Crystal  Space group  System  Method  E_vac − E_VBM [eV]
MnHfN2  R-3m  (01-12) surface, from the bulk band edges  ML-DFT-r2SCAN  4.0
PtTiOF4  Pbcm  (100) surface, from the bulk band edges  ML-DFT-r2SCAN  6.6
BiGaWO6  P312  (0001) surface, from the bulk band edges  ML-DFT-r2SCAN  4.9
MgGaBiTe3S  I-4  (110) surface, from the bulk band edges  ML-r²SCAN+rVV10  5.6
Sr3AlAs3  Cmce  (001) surface, from the bulk band edges  ML-r²SCAN+rVV10  3.5
Pd2P3S  Pbcn  (110) surface, from the bulk band edges  ML-DFT-HSE06  5.9
C6H18MnN4Se3Si  P-1  (001) surface, from the bulk band edges  ML-r²SCAN+rVV10  3.9
Ba2BiAlS5  Pnma  (100) surface, from the bulk band edges  ML-DFT-HSE06  6.4